Surrogate-model predictions for real and hypothetical materials (not calculations).

Within ML-r2SCAN+rVV10, trigonal RaCa2Se3 in P-3m1 is found to have an electron effective mass of 0.43 m0.

The (1 0 1) surface of tetragonal Y3Zr2Sn2Sb in I4/mmm was studied in ML-GGA-PBEsol, where its work function equals 3.37 eV.

Within ML-HSE06, monoclinic K3SnS3 in C2/m is found to have a predicted bandgap energy of 3.00 eV.

Within ML-r2SCAN+rVV10 with HSE06 band edges, an arsenic substitutional on selenium in triclinic K2GeSe3 in P-1 (remark: further charges may be stable) is found to have a (0/+1) donor level above the valence band of 0.82 eV.

Within ML-r2SCAN+rVV10 with HSE06 band edges, Pna2_1 CdP2 (100)/Pnnm RuSb2 (010) is found to have a valence band offset (CdP2 relative to RuSb2) of -0.26 eV.

Within ML-r²SCAN, an amorphous SiO2/HfO2 gate stack with 75% Pa–25% Nb oxide dipole layer (remark: a learned potential made the glass; this method failed a lab check; the HfO2 is largely crystalline) is found to have a threshold-voltage change (ΔVTH) of -0.199 V.

Within ML-r²SCAN, hexagonal BaNi2Al9 in P6/mmm is found to have an enthalpy of formation of -0.37 eV per atom.

Within ML-r2SCAN+rVV10 with HSE06 band edges, a film of Ag (001) on ZnTiO3 (0001) (ilmenite structure) is found to have an electron Schottky barrier of 2.00 eV.

A titanium substitutional on lithium in monoclinic Li6InN3 in Cc was studied in an ML model of the study of a defect (r2SCAN, against HSE06's band edges) (remark: further charges may be stable), where its defect formation enthalpy at mid-gap EF under the growth conditions most favourable to the defect equals 2.94 eV.

Within ML-r²SCAN, cubic BaZrF6 in Fm-3m is found to have an effective mass (holes) of 10.5 m0.

Within ML-r²SCAN, a ZrNi2Ga contact to AlAs (001) is found to have an interfacial energy σ of 0.48 J/m^2.

Within ML-r2SCAN+rVV10, a film of Ag (111) on AlN (11−20) (wurtzite structure) (remark: this method failed a lab check) is found to have an ideal work of separation (W_sep) of 1.19 J/m^2.